Surrogate-model predictions for known or invented materials:

ML-r²SCAN+rVV10 run on Sn2Ca5As6 in Pbam, No. 55 finished: valence-band hole effective mass = 0.4 mₑ
ML-r²SCAN run on K7O12F in R-3, No. 148 finished: valence-band hole effective mass = 17 mₑ
ML-r²SCAN+rVV10 run on C9H12O3Ge in P2_1, No. 4 finished: valence-band hole effective mass = 7 mₑ
ML-r²SCAN+rVV10 run on AuGeI5 in C2/c, No. 15 finished: valence-band hole effective mass = 1.4 mₑ
ML-r²SCAN run on In7S10 in R32, No. 155 finished: valence-band hole effective mass = 7 mₑ
ML-r²SCAN+rVV10 run on C12H14AgF6N6Os in C2/c, No. 15 finished: valence-band hole effective mass = 10 mₑ
ML-r²SCAN+rVV10 run on AlP3O6N2 in C2, No. 5 finished: valence-band hole effective mass = 5 mₑ
ML-r²SCAN run on Ta3USr6K9O21 in C2/m, No. 12 finished: valence-band hole effective mass = 8 mₑ
ML-r²SCAN+rVV10 run on CdAg2Rb2Cl6 in C2/m, No. 12 finished: valence-band hole effective mass = 2.6 mₑ
ML-r²SCAN+rVV10 run on Rb4Th2P6Se18 in P-1, No. 2 finished: valence-band hole effective mass = 2.4 mₑ
ML-r²SCAN run on TlPrMo2O8 in Cmcm finished: valence-band hole effective mass = 2.9 mₑ
ML-r²SCAN+rVV10 run on K2Mg(SPtN)4·2H2O in C2/c, No. 15 finished: valence-band hole effective mass = 1.5 mₑ